Approximate values: calculated results with some random noise added.

This section concerns 1L-WS₂ on a Sn (100) electrode (remark: this method failed a lab check: a barrier's change between two contacts, against spectra), whose hole barrier in approximate r2SCAN+rVV10 with HSE06 band edges is about 1.23 eV.
For YInO3/LaScO3 on LaScO3(001), approximate dielectric-dependent hybrid + spin-orbit coupling gives the hole barrier from the first layer into the second as 0.17 eV.
The approximate DFT (r2SCAN) number for the transition level above valence band (0/-1) of a complex of a fluorine-on-oxygen substitution and a germanium-on-yttrium substitution (F_O–Ge_Y) in bixbyite yttria is about 3.82 eV.
Approximate HSE06 + spin-orbit coupling | a GaAs/In₀.₃₁₂₅Al₀.₆₈₇₅As₀.₃₁₂₅P₀.₆₈₇₅ heterostructure on GaAs(001) | electron barrier from the first layer into the second | 0.0 eV
In the approximate hybrid DFT (HSE06) description of a complex of substitutional gallium and interstitial fluorine (Ga_Si–Fᵢ) in silicon (Si), the binding energy (positive if they attract) (between neutral defects) is about 1.94 eV.
Q: What is the approximate PBE0 transition level above valence band (0/-2) for a complex of a hafnium-on-lanthanum substitution and a silicon-on-lanthanum substitution (Hf_La–Si_La) in hexagonal lanthana (P3̄m1) (remark: the host may rearrange around Hf_La–Si_La(0); Hf_La–Si_La(-2) has rearranged away from the named sites; the host may rearrange around Hf_La–Si_La(-2))? A: 5.87 eV.
At the approximate HSE06 + spin-orbit coupling level, the shift of the electron barrier for As for Si in the film (site 11, with 5 Ti and 2 Si as neighbours) at a contact of amorphous Ti0.50Si0.50 on Si, sample 6 is 0.10 eV.
Modelling Ge on (001)-oriented Si₀.₂₅Ge₀.₇₅ with Sn occupying Ge or Si lattice sites at the interface (1.59×10¹⁴ per cm²) (remark: the alloy is an ordered stand-in) with approximate hybrid DFT (HSE06), one finds that the shift of the band offsets (Ge less Si0.25Ge0.75) is about 0.00 eV.
For P migration by the vacancy mechanism in SiC (P63mc, 4H, on Si's site, paired with a vacancy of Si, charge -2, unpaired electrons: 1), the top of the highest hop in which the guest moves at the approximate DFT (r2SCAN) level of theory is about 3.4 eV.
With approximate DFT (r2SCAN), the migration barrier (in all three dimensions) for vanadium migration by the vacancy mechanism in Ti (P63/mmc, hcp, on Ti's site, paired with a vacancy of Ti) (remark: The search reached its limit of time before it had tried every likely hop, so a lower path is likelier than usual) is 0.55 eV.
Approximate DFT (r2SCAN) puts the lowest energy found relative to the nearest pair (charge -2, 4.24 Å apart) for a complex of a nitrogen-on-oxygen substitution and an yttrium-on-hafnium substitution (N_O–Y_Hf) in baddeleyite-type hafnia at about -0.4 eV.
Q: What is the approximate DFT (r2SCAN) conduction band offset (InAs less GaSb) for the InAs-on-GaSb(001) heterointerface? A: about -0.67 eV.
With exchange and correlation described by approximate DFT (r2SCAN), the energy relative to the main interface site (in place of In, in the interior of In0.5Ga0.5As) for substitutional Al on the Ga or In site at the In₀.₅Ga₀.₅As/InP(001) heterointerface (1.43×10¹⁴ per cm²) is about 0.2 eV.
When C migration by the interstitial mechanism in BN (P63/mmc, hexagonal, charge -2) is treated with approximate hybrid DFT (HSE06), the migration barrier (within the (0 0 1) plane) is 1.4 eV.
This section concerns a complex of a calcium-on-hafnium substitution and a tungsten-on-hafnium substitution (Ca_Hf–W_Hf) in monoclinic hafnia (P2₁/c) (remark: the host may rearrange around Ca_Hf(0)), whose binding energy (positive if they attract) (between neutral defects) in approximate hybrid DFT (HSE06) is about 5.35 eV.
The approximate HSE06 + spin-orbit coupling data give the segregation energy from the bulk for the boron dopant occupying void site 1, next to 2 Pt, in the amorphous Pt₀.₅₀Si₀.₅₀ layer of a contact to silicon (sample 3) as about 0.36 eV.
As for an In₀.₄₃₇₅Ga₀.₅₆₂₅As₀.₁₈₇₅P₀.₈₁₂₅/In₀.₈₁₂₅Al₀.₁₈₇₅As heterostructure on In₀.₈₇₅Al₀.₁₂₅P(001), the hole barrier from the first layer into the second with approximate HSE06 + spin-orbit coupling comes out at about -0.24 eV.
